Learned estimates of DFT results for possibly hypothetical materials (not first-principles results)

Calculations on Ca2LaInSe4 (space group P2/m) with ML-r²SCAN+rVV10 yield a heat of formation of -1.90 eV per atom.